# ML estimates for known or invented materials (not simulated directly)

CrSi2 in P6222, interstitial H, in the growth that favours it most by ML-r²SCAN with HSE06 band edges (remark: further charges may be stable) → formation energy ΔEf with the Fermi level at the center of the bandgap 2.55 eV
K2TeI6 in P21/c, interstitial H, in the growth that favours it most by ML-r²SCAN+rVV10 with HSE06 band edges (remark: further charges may be stable) → formation energy ΔEf with the Fermi level at the center of the bandgap 1.50 eV
alpha-SrAl₂O₄, Mg substitutional on Al, growth conditions giving the lowest defect formation energy by ML-r²SCAN with HSE06 band edges (remark: further charges may be stable) → formation energy ΔEf with the Fermi level at the center of the bandgap 0.82 eV
YB3O6 in Ibam, Be on B's site, in the growth that favours it most by ML-r²SCAN with HSE06 band edges (remark: further charges may be stable) → formation energy ΔEf with the Fermi level at the center of the bandgap -0.49 eV
Sr₃PdAs₂ in Pnma, H interstitial by an ML model of the study of a defect (r²SCAN+rVV10, against HSE06's band edges) (remark: further charges may be stable) → energy of formation of the defect with the Fermi energy at the gap centre, in the growth limit that favours it 0.54 eV
Ge2PbO6 in P-31m, Ce on Pb's site by an ML model of the study of a defect (r²SCAN, against HSE06's band edges) (remark: further charges may be stable) → energy of formation of the defect with the Fermi energy at the gap centre, in the growth limit that favours it 0.53 eV
CaMnTiN₃ in C2/m, Nb substitutional on Ti by an ML model of the study of a defect (r²SCAN, against HSE06's band edges) (remark: further charges may be stable) → energy of formation of the defect with the Fermi energy at the gap centre, in the growth limit that favours it 0.17 eV
HoSeBr in Pmmn, H interstitial by an ML model of the study of a defect (r²SCAN+rVV10, against HSE06's band edges) (remark: further charges may be stable) → energy of formation of the defect with the Fermi energy at the gap centre, in the growth limit that favours it 1.84 eV
SrCd₂Sb₂ in P-3m1, Te substitutional on Sb, growth conditions giving the lowest defect formation energy by ML-r²SCAN+rVV10 with HSE06 band edges (remark: further charges may be stable) → formation energy ΔEf with the Fermi level at the center of the bandgap 0.71 eV
Ag₂CdSnSe₂S₂ in C2, N substitutional on S by an ML model of the study of a defect (r²SCAN+rVV10, against HSE06's band edges) (remark: further charges may be stable) → energy of formation of the defect with the Fermi energy at the gap centre, in the growth limit that favours it 3.61 eV
Na₄Ta₃NbO₁₂ in R3, Mn substitutional on Nb, growth conditions giving the lowest defect formation energy by ML-r²SCAN with HSE06 band edges (remark: further charges may be stable) → formation energy ΔEf with the Fermi level at the center of the bandgap -0.13 eV
FeTe₂ in Pnnm, F substitutional on Te, growth conditions giving the lowest defect formation energy by ML-r²SCAN with HSE06 band edges (remark: further charges may be stable) → formation energy ΔEf with the Fermi level at the center of the bandgap 2.42 eV
GeSb2Se7 in P1, Sb vacancy, in the growth that favours it most by ML-r²SCAN+rVV10 with HSE06 band edges (remark: further charges may be stable) → formation energy ΔEf with the Fermi level at the center of the bandgap 0.82 eV
GaSb in F-43m, Mg substitutional on Ga, growth conditions giving the lowest defect formation energy by ML-r²SCAN+rVV10 with HSE06 band edges (remark: further charges may be stable) → formation energy ΔEf with the Fermi level at the center of the bandgap 0.31 eV
ZnGe2 in I4122, Zn vacancy, in the growth that favours it most by ML-r²SCAN with HSE06 band edges (remark: further charges may be stable) → formation energy ΔEf with the Fermi level at the center of the bandgap 0.71 eV
Li₄MgN₂ in Immm, N-on-Li antisite defect by an ML model of the study of a defect (r²SCAN, against HSE06's band edges) (remark: further charges may be stable) → energy of formation of the defect with the Fermi energy at the gap centre, in the growth limit that favours it 3.42 eV